Surrogate-model predictions

With ML-estimated r2SCAN+rVV10, we obtain for I4/mmm ZrH2(101) deposited on Pmmn Cu3Sn(100) an interface separation energy of 1.9 J/m².
With ML-estimated r2SCAN+rVV10, we obtain for Fm-3m Ag(100) deposited on R-3m Bi2Te2Se(0001) (remark: this method failed a lab check: work of separation) an interface separation energy of 0.8 J/m².
Calculations on P6_3/mmc Tc(10-10) deposited on P4_12_12 MgAs4(100) with ML-estimated r2SCAN+rVV10 (remark: this method failed a lab check: work of separation) yield an interface separation energy of 2.3 J/m².
With ML-estimated r2SCAN+rVV10, we obtain for Cmcm HfGe2(010) deposited on P2_1/c SrNb2O6(010) (remark: this method failed a lab check: work of separation) an interface separation energy of 1.6 J/m².
With ML-estimated r2SCAN+rVV10, we obtain for Fm-3m RbF(100) deposited on I-42d CuInTe2(001) an interface separation energy of 0.2 J/m².
With ML-estimated r2SCAN+rVV10, we obtain for Pm-3m TbZn(110) deposited on F-43m GaAs(110) (remark: this method failed a lab check: work of separation) an interface separation energy of 1.8 J/m².
Calculations on Pm-3m MgPd(111) deposited on Fm-3m Au(111) with ML-estimated r2SCAN+rVV10 yield an interface separation energy of 2.6 J/m².
Calculations on Fm-3m NdTe(100) deposited on I4_1/amd BaCu2O2(001) with ML-estimated r2SCAN+rVV10 (remark: this method failed a lab check: work of separation) yield an interface separation energy of 1.4 J/m².
Calculations on I-4 Ni3P(100) deposited on Imma BaAg2(121) with ML-estimated r2SCAN+rVV10 yield an interface separation energy of 2.1 J/m².
With ML-estimated r2SCAN+rVV10, we obtain for Imm2 Cu2GeTe3(010) deposited on F-43m CdSe(100) (remark: this method failed a lab check: work of separation) an interface separation energy of 0.4 J/m².
With ML-estimated r2SCAN+rVV10, we obtain for Fd-3m PrPt2(110) deposited on Fm-3m NiSi2(110) an interface separation energy of 3.1 J/m².
Calculations on P-62m TaN(10-11) deposited on I4/mmm Ba4Sb2O(001) with ML-estimated r2SCAN+rVV10 (remark: this method failed a lab check: work of separation) yield an interface separation energy of 1.4 J/m².
With ML-estimated r2SCAN+rVV10, we obtain for Pm-3m TmTl(100) deposited on Pm-3m ThRh3(110) an interface separation energy of 4.2 J/m².
With ML-estimated r2SCAN+rVV10, we obtain for Fd-3m LiGa(111) deposited on P6/mmm SrAg5(0001) an interface separation energy of 1.4 J/m².
With ML-estimated r2SCAN+rVV10, we obtain for Pm-3m HfRu(110) deposited on Cmcm NbB(001) an interface separation energy of 4.8 J/m².
Calculations on the Zn(0001)–MoN(0001) (δ-MoN type) interface with ML-estimated r2SCAN+rVV10 (remark: this method has passed no lab check, and failed one on pairs that react) yield a work of interfacial separation per unit area of 2 J/m².